Estimates, from a fitted model

Each compound, then its ML-estimated melting temperature [K]
MnSi2: 1498
GdK0.9264Li0.0806O0.015: 798
BaGe₃S₃SnTe₆: 921
Ag₂Zn: 1002
Ir₁₃Sc₅₇: 1636
BaMn4: 1298
C3Cl30Eu2Mo6: 575
F₄HY: 818
GdAg2Br5 (Pnma): 736
Bi₂EuO₄: 1284
TlICl2: 428
Al₂As₃In: 1454
In₂S₆SnTl₂: 945
Sc₃Si: 1867
Be₅Sn: 1464
LaNbSe₃: 1767
RbNi2Sn9: 777
YbRh: 1670
Ga8Mo3: 1425
Cs3LaNiI8: 891
Au₃Sn: 885
Cl₂O₁₅Se₄: 378
Cr₂O₅Si (C2/c): 2205
CuIr₇: 2255
EuLa₄O₇: 2394
Pr₃Si₂: 1672
Lu₂Zr: 1735
Cs₃Y₂I₈.₉₁Cl₀.₀₉: 1026
BCl₆Eu: 556
Cl₃F₁₁Sr: 294
KBi2Br7: 610
Ag₂GeO₃: 1026